Machine-learning estimates, not calculations

- 2H-Se2W (P63/mmc), pair made of Br on the Se site and P on the Se site: estimated DFT-HSE06 binding energy of the complex (Br_Se^{+} + P_Se^{-} -> (Br_Se-P_Se)^{0}, energy cost of separating the pair) 0.43 eV
- monoclinic HfO2 (P21/c), La on Hf's site next to Li on Hf's site: ML-predicted DFT-HSE06 binding energy of the complex (La_Hf^{-} + Li_Hf^{-} -> (La_Hf-Li_Hf)^{2-}, energy cost of separating the pair) 0.87 eV
- diamond cubic Si (Fd-3m), Ni on Si's site next to interstitial Cr: ML-DFT-HSE06 binding energy of the complex (Fermi energy at the valence band edge, energy cost of separating the pair) 0.58 eV
- wurtzite GaN (P63mc), pair made of Ag on the Ga site and interstitial Ni: ML-DFT-HSE06 binding energy of the complex (Ag_Ga^{2-} + Ni_i^{0} -> (Ag_Ga-Ni_i)^{2-}, energy cost of separating the pair) 0.68 eV
- 4H-CSi (P63mc), pair made of Ga on the Si site and Se on the Si site: ML-predicted DFT-HSE06 binding energy of the complex (Ga_Si^{-} + Se_Si^{+} -> (Ga_Si-Se_Si)^{0}, energy cost of separating the pair) 0.56 eV
- HfZrO4 (Pc), Ca on Zr's site next to Si on Hf's site, an ordered alloy: ML-estimated DFT-HSE06 binding energy of the complex (Ca_Zr^{0} + Si_Hf^{0} -> (Ca_Zr-Si_Hf)^{0}, energy cost of separating the pair) 1.27 eV
- cubic In2O3, pair made of Be on the In site and Zn on the In site: ML-DFT-HSE06 binding energy of the complex (neutral pair from neutral constituents, energy cost of separating the pair) 1.09 eV
- zinc-blende SZn, pair made of Mo on the Zn site and Sn on the Zn site: estimated DFT-HSE06 binding energy of the complex (Mo_Zn^{0} + Sn_Zn^{2+} -> (Mo_Zn-Sn_Zn)^{2+}, energy cost of separating the pair) 0.22 eV
- A-type La2O3, pair made of As on the O site and interstitial C: ML-estimated DFT-HSE06 binding energy of the complex (As_O^{4+} + C_i^{4+} -> (As_O-C_i)^{8+}, energy cost of separating the pair) -1.71 eV
- alpha-quartz O2Si (P3221), pair made of Li on the Si site and S on the O site: surrogate DFT-HSE06 binding energy of the complex (Li_Si^{0} + S_O^{0} -> (Li_Si-S_O)^{0}, energy cost of separating the pair) 4.91 eV
- zinc-blende Si0.5Ge0.5 (F-43m), pair made of P on the Ge site and interstitial Na, an ordered alloy: estimated DFT-HSE06 binding energy of the complex (P_Ge^{+} + Na_i^{+} -> (P_Ge-Na_i)^{2+}, energy cost of separating the pair) -0.41 eV
- wurtzite BeO (P63mc), pair made of Fe on the Be site and interstitial Cl: surrogate DFT-HSE06 binding energy of the complex (Fe_Be^{0} + Cl_i^{0} -> (Fe_Be-Cl_i)^{0}, energy cost of separating the pair) 1.2 eV
- tungstenite (S2W) (P63/mmc), pair made of Mn on the W site and interstitial Na: ML-DFT-HSE06 binding energy of the complex (Mn_W^{-} + Na_i^{+} -> (Mn_W-Na_i)^{0}, energy cost of separating the pair) 0.6 eV
- zinc-blende BN, pair made of a B-on-N antisite defect and Sn on the B site: ML-estimated DFT-HSE06 binding energy of the complex (B_N^{+} + Sn_B^{+} -> (B_N-Sn_B)^{2+}, energy cost of separating the pair) 1.13 eV
- sinoite (N2OSi2), pair made of Nb on the Si site and the Si vacancy: estimated DFT-HSE06 binding energy of the complex (Nb_Si^{0} + V_Si^{2-} -> (Nb_Si-V_Si)^{2-}, energy cost of separating the pair) 2.64 eV
- zinc-blende GaP (F-43m), pair made of Ca on the Ga site and interstitial Cl: surrogate DFT-HSE06 binding energy of the complex (neutral pair from neutral constituents, energy cost of separating the pair) 1.91 eV
- β-Ga2O3 (C2/m), pair made of Mo on the Ga site and Mo on the Ga site: ML-predicted DFT-HSE06 binding energy of the complex (Mo_Ga^{+} + Mo_Ga^{2+} -> (Mo_Ga-Mo_Ga)^{3+}, energy cost of separating the pair) -0.65 eV
- wurtzite ZnO (P63mc), Re on Zn's site next to Si on O's site: ML-DFT-HSE06 binding energy of the complex (Re_Zn^{+} + Si_O^{0} -> (Re_Zn-Si_O)^{+}, energy cost of separating the pair) 0.85 eV
- CuAu-I ordered In0.5Ga0.5As (P-4m2), pair made of Ca on the In site and Mg on the In site, an ordered alloy: surrogate DFT-HSE06 binding energy of the complex (Ca_In^{-} + Mg_In^{-} + 2 h⁺ -> (Ca_In-Mg_In)^{0}, energy cost of separating the pair) -0.08 eV
- antiferrodistortive O3SrTi, pair made of Sc on the Ti site and Zn on the Sr site: surrogate DFT-HSE06 binding energy of the complex (Sc_Ti^{-} + Zn_Sr^{0} -> (Sc_Ti-Zn_Sr)^{-}, energy cost of separating the pair) 0.02 eV
- alpha-quartz GeO2 (P3121), pair made of Al on the Ge site and Sn on the Ge site: estimated DFT-HSE06 binding energy of the complex (Fermi energy at the conduction band edge, energy cost of separating the pair) -0.05 eV
- 2H-MoS2, pair made of F on the S site and interstitial O: surrogate DFT-HSE06 binding energy of the complex (F_S^{+} + O_i^{0} -> (F_S-O_i)^{+}, energy cost of separating the pair) 0.5 eV
- rutile (O2Ti), pair made of the Ti vacancy and interstitial Fe: ML-DFT-HSE06 binding energy of the complex (V_Ti^{4-} + Fe_i^{2+} -> (V_Ti-Fe_i)^{2-}, energy cost of separating the pair) 1.47 eV
- zinc-blende InP (F-43m), Se on P's site next to Y on In's site: ML-estimated DFT-HSE06 binding energy of the complex (neutral pair from neutral constituents, energy cost of separating the pair) 0.08 eV
- α-Al2O3, pair made of In on the Al site and Mg on the Al site: ML-DFT-HSE06 binding energy of the complex (In_Al^{0} + Mg_Al^{+} -> (In_Al-Mg_Al)^{+}, energy cost of separating the pair) 0.18 eV
- cubic diamond (C), pair made of In on a lattice site and Si on a lattice site: ML-predicted DFT-HSE06 binding energy of the complex (Fermi energy at the conduction band edge, energy cost of separating the pair) -2.66 eV
- zinc-blende AsGa, pair made of Si on the Ga site and interstitial Li: ML-predicted DFT-HSE06 binding energy of the complex (Fermi energy at mid-gap, energy cost of separating the pair) -0.38 eV
- zircon-type O4SiZr, pair made of In on the Zr site and interstitial N: surrogate DFT-HSE06 binding energy of the complex (In_Zr^{-} + N_i^{3+} -> (In_Zr-N_i)^{2+}, energy cost of separating the pair) 1.88 eV
- periclase (MgO), pair made of a native O interstitial and interstitial vanadium: ML-estimated DFT-HSE06 binding energy of the complex (O_i^{0} + vanadium_i^{+} -> (O_i-vanadium_i)^{+}, energy cost of separating the pair) 1.5 eV
- hafnon (HfO4Si), pair made of the Hf vacancy and interstitial Mn: ML-estimated DFT-HSE06 binding energy of the complex (V_Hf^{0} + Mn_i^{3+} -> (V_Hf-Mn_i)^{3+}, energy cost of separating the pair) 4.57 eV
- cubic BAs (F-43m), La on B's site next to interstitial Mn: estimated DFT-HSE06 binding energy of the complex (La_B^{0} + Mn_i^{+} -> (La_B-Mn_i)^{+}, energy cost of separating the pair) 0.39 eV
- diamond-cubic Ge, pair made of La on a lattice site and Te on a lattice site: surrogate DFT-HSE06 binding energy of the complex (La_Ge^{-} + Te_Ge^{2+} -> (La_Ge-Te_Ge)^{+}, energy cost of separating the pair) 1.02 eV